ML-r²SCAN predicts that tetragonal TbZnSn2 (P4/nmm) (remark: 4f levels left out) has a predicted electronic band gap of 0.0 eV.
ML-HSE06 gives cubic CaMn4CS10 (F-43m) a predicted electronic band gap of 0.1 eV.
ML-r²SCAN gives orthorhombic In10Ga5Ag24Au16 (Pmc21) a compression modulus of 102 GPa.
ML-r²SCAN with HSE06 band edges gives a missing sulfur atom in triclinic BaCr10S16 (P-1) (in the growth that favours it most) (remark: further charges may be stable) a defect formation enthalpy with the Fermi energy at midgap of 1.3 eV.